Estimated by a model fitted to DFT

| formula | space group | case | theory | result |
|---|---|---|---|---|
| θ-Al2O3 | - | W on Al's site next to interstitial Li | estimated HSE06 | complex binding energy for total charge -1 1.96 eV |
| bixbyite In2O3 | Ia-3 | Sr substituting for In next to Ge at a site normally held by In | ML-predicted HSE06 | binding energy (positive if they attract) (Ge_In(+1) + Sr_In(0) → Ge_In–Sr_In(+1)) 0.52 eV |
| sphalerite ZnTe | - | Zn on Te's site next to interstitial Li | ML-predicted HSE06 | binding energy (attraction positive) for Zn_Te(+1) + Li_i(+1) → Zn_Te–Li_i(+2) -0.16 eV |
| monoclinic HfO2 | P21/c | zirconium atom occupying a hafnium site beside an Ag_Hf substitution | ML-HSE06 | binding energy of the complex formed via Ag_Hf(0) + Zr_Hf(0) → Ag_Hf–Zr_Hf(0) 0.04 eV |
| zinc-blende SiGe | F-43m | complex of a Ge vacancy and an extra, interstitial Be atom, an ordered alloy | surrogate HSE06 | energy lowering upon pairing, v_Ge(-1) + Be_i(+2) → v_Ge–Be_i(+1) 2.1 eV |
| alpha-quartz GeO2 | P3121 | nearest-neighbor pair of Ti substituting for Ge and Ca at a Ge site | ML-HSE06 | binding energy of the pair in charge state +1 0.82 eV |
| 2H-MoS2 | - | P on S's site next to interstitial Ni | ML-estimated HSE06 | binding energy, neutral complex from neutral partners 1.43 eV |
| monoclinic ZrO2 | P21/c | W on Zr's site next to interstitial Li | estimated HSE06 | binding energy associated with W_Zr(-1) + Li_i(-1) → W_Zr–Li_i(-2) 0.51 eV |
| β-Ga2O3 | - | C_i-Li_i pair | estimated HSE06 | binding energy for C_i(+1) + Li_i(+1) → C_i–Li_i(+2) -0.24 eV |
| β-Si3N4 | - | 1NN complex of As at a site normally held by N with Fe on the Si sublattice | ML-predicted HSE06 | reaction energy gain for As_N(+1) + Fe_Si(0) → As_N–Fe_Si(+1) 2.14 eV |
| α-quartz SiO2 | P3221 | complex of C on the Si sublattice and Si at a site normally held by O at nearest-neighbour separation | ML-predicted HSE06 | binding energy (positive if they attract) (C_Si(0) + Si_O(+1) → C_Si–Si_O(+1)) 3.88 eV |
| h-BN | - | V_B vacancy beside substitutional Zr on the B sublattice | estimated HSE06 | complex binding energy for total charge +1 3.26 eV |